Predictions of a model fitted to DFT for materials that may not exist (not simulated directly)

formula  space group  system  functional  remark  result
amorphous InGeAsSe (atomic ratio In:Ge:As:Se = 24:14:12:50)  -  -  ML-r2SCAN+rVV10  a learned potential made the glass  formation energy E_f -0.3 eV/atom
amorphous SiO2 covered by TaSi  -  -  ML-r2SCAN  a learned potential made the glass; this method failed a lab check  EWF 4.3 eV
RbSbO2  C2/c  (110)-oriented surface  ML-r2SCAN+rVV10  -  ionisation energy 3.5 eV
Ba2BiSbO6  Fm-3m  -  ML-HSE06  -  high-frequency dielectric constant 4.6
amorphous Al–Si–Sc–O (22.6 at.% Al, 11.3 at.% Si, 3.8 at.% Sc and 62.3 at.% O)  -  -  ML-r2SCAN  a learned potential made the glass  energy of formation -3.1 eV/atom
Ca8ZnN6  P63/mcm  (10-10)-oriented surface, from the bulk band edges  ML-r2SCAN  -  ionisation energy 2.7 eV
La9Fe8Si8Sn  P1  -  ML-r2SCAN  -  bulk modulus B0 61 GPa
HfOTe  P213  -  ML-r2SCAN  -  average LTC at 300 K excluding isotope scattering, from r2SCAN Boltzmann transport calculations 7 W/(m K)
amorphous MnZr (atomic ratio Mn:Zr = 82:18)  -  -  ML-r2SCAN  a learned potential made the glass  formation energy E_f 0.2 eV/atom
AgGaO2  R-3m  interstitial H  ML-HSE06  further charges may be stable  transition level ε(+/0) measured from the VBM 2.0 eV
cubic Sc2O3(110) covered by monoclinic Ni3Sn4(100)  -  -  ML-r2SCAN+rVV10  this method failed a lab check  interface separation energy 1.4 J/m²
Co21Si2Hf6  Fm-3m  -  ML-PBEsol  -  resistivity ρ at 300 K 84 μΩ-cm
LiMgZnAlS4  I-4  -  ML-r2SCAN  -  E_f -1.4 eV/atom
Ta4Al3Zn9In4B12  Pmm2  -  ML-r2SCAN  -  shear modulus 68 GPa
GeTiO4  P3121  (0001)-oriented surface  ML-r2SCAN  -  ionisation energy 8.6 eV
BeIn2Se4  I-4  -  ML-r2SCAN  -  predicted Eg 1.7 eV